Learned estimates of DFT results for real and hypothetical materials

At the ML-r2SCAN with hybrid band edges level, amorphous Lu0.8Ti0.2O1.6 on InGaAs2 (remark: a learned potential made the glass; this method failed a lab check) shows a CBO (barrier for electrons) of 2.60 eV.

According to ML-r2SCAN with hybrid band edges, a-SrTiO3/1L WSe2 (remark: a learned potential made the glass; this method failed a lab check) has a CBO (barrier for electrons) of 2.40 eV.

According to ML-r2SCAN with hybrid band edges, a-Nb0.7Zr0.3O2.35/4H-SiC (remark: a learned potential made the glass; this method failed a lab check) has a CBO (barrier for electrons) of -0.15 eV.

At the ML-r2SCAN with hybrid band edges level, a-Al0.5Sc0.5O0.91N0.39/4H-SiC (remark: a learned potential made the glass; this method failed a lab check) shows a CBO (barrier for electrons) of 0.56 eV.

According to ML-r2SCAN with hybrid band edges, a-Si0.7Sc0.3O1.13N0.48/4H-SiC (remark: a learned potential made the glass; this method failed a lab check) has a CBO (barrier for electrons) of 1.83 eV.

According to ML-r2SCAN with hybrid band edges, a-Zr0.8Ga0.2O1.9/4H-SiC (remark: a learned potential made the glass; this method failed a lab check) has a CBO (barrier for electrons) of 0.42 eV.

According to ML-r2SCAN with hybrid band edges, a-Ti3N4/GaN (remark: a learned potential made the glass; this method failed a lab check) has a CBO (barrier for electrons) of -0.04 eV.

According to ML-r2SCAN with hybrid band edges, a-Nb0.6Ge0.4O2.3/GaAs (remark: a learned potential made the glass; this method failed a lab check) has a CBO (barrier for electrons) of 0.91 eV.